Compound; Symmetry; Method; Rigidity modulus [GPa]
YFe2H2; I4/mmm; ML-r²SCAN; 49
In5TiSc4; P4/mmm; ML-r²SCAN; 44